Estimated by a model fitted to DFT

estimated r²SCAN+rVV10 gives trigonal Er$_{2}$O$_{2}$Se(0001)/rhombohedral RbPrSe$_{2}$(10$\bar{1}$1) a work of separation of 0.5 J/m². estimated r²SCAN+rVV10 gives Fd-3m SrPd2(100) on Cmc21 Sr2Nb2O7(010) (remark: this method failed a lab check: work of separation) a work of separation of 1 J/m². estimated r²SCAN+rVV10 gives hexagonal WB$_{2}$(0001)/hexagonal TaB$_{2}$(10$\bar{1}$1) a work of separation of 5.3 J/m². estimated r²SCAN+rVV10 predicts that hexagonal Cr$_{2}$AlC(0001)/tetragonal CdGeAs$_{2}$(110) (remark: this method failed a lab check: work of separation) has a work of separation of 3.1 J/m². estimated r²SCAN+rVV10 gives P63/mcm Hf5Ge3(10-10) on P-3m1 Ti2O(0001) a work of separation of 4.1 J/m². estimated r²SCAN+rVV10 predicts that F-43m InP(110) on F-43m ZnTe(100) has a work of separation of 0.7 J/m². estimated r²SCAN+rVV10 gives cubic RuAl(100)/monoclinic SrBiO$_{3}$(10$\bar{1}$) (remark: this method failed a lab check: work of separation) a work of separation of 3.2 J/m². estimated r²SCAN+rVV10 gives tetragonal Mn$_{2}$Au(110)/tetragonal Sn(101) a work of separation of 1.8 J/m². estimated r²SCAN+rVV10 predicts that tetragonal Nb$_{3}$B$_{2}$(100)/cubic Cu$_{2}$O(110) (remark: this method failed a lab check: work of separation) has a work of separation of 3.7 J/m². estimated r²SCAN+rVV10 predicts that rhombohedral Cs$_{2}$O(0001)/cubic InP(111)A has a work of separation of 0.4 J/m². estimated r²SCAN+rVV10 gives tetragonal WB(001)/cubic TiC(100) a work of separation of 4.3 J/m². estimated r²SCAN+rVV10 gives P63/mmc Hf(10-11) on Fm-3m Al(110) a work of separation of 3.4 J/m². estimated r²SCAN+rVV10 gives rhombohedral Al$_{4}$C$_{3}$(0001)/trigonal Nd$_{2}$O$_{3}$(0001) a work of separation of 1 J/m². estimated r²SCAN+rVV10 predicts that TaN(10$\bar{1}$0) (P$\bar{6}$2m)/cubic TlCl(110) (remark: this method failed a lab check: work of separation) has a work of separation of 1.6 J/m². estimated r²SCAN+rVV10 gives tetragonal TiAl(101)/cubic KZnF$_{3}$(100) (remark: this method failed a lab check: work of separation) a work of separation of 1.6 J/m². estimated r²SCAN+rVV10 gives trigonal Ti$_{2}$O(0001)/hexagonal Nb$_{4}$AlC$_{3}$(0001) a work of separation of 4.6 J/m².